Estimates for ideal, clean interfaces

[estimated r²SCAN+rVV10] cubic Rb2S (111)/rhombohedral CsICl2 (01-12): ideal work of separation = 0.21 J/m²
[estimated r²SCAN+rVV10] cubic LaS (100)/half-Heusler NbFeSb (100) (remark: this method failed a lab check: work of separation): ideal work of separation = 2.18 J/m²
[estimated r²SCAN+rVV10] P-4m2 Ga2AsP(112) [zincblende (110)] on Fm-3m SrCl2(110): ideal work of separation = 0.36 J/m²
[estimated r²SCAN+rVV10] hexagonal Y5Ge3 (0001)/cubic PbS (111) (remark: this method failed a lab check: work of separation): ideal work of separation = 2.11 J/m²
[estimated r²SCAN+rVV10] Pm-3m MgAu(110) on I-42d CuGaSe2(110) (remark: this method failed a lab check: work of separation): ideal work of separation = 1 J/m²
[estimated r²SCAN+rVV10] cubic Mg2Sn (111)/cubic CsPbCl3 (100): ideal work of separation = 0.65 J/m²
[estimated r²SCAN+rVV10] I4/mmm TiAl3(112) on C2/m NbSb2(10-1): ideal work of separation = 1.56 J/m²
[estimated r²SCAN+rVV10] Pnma BaCeO3(001) on P42/mnm MgF2(100): ideal work of separation = 1.07 J/m²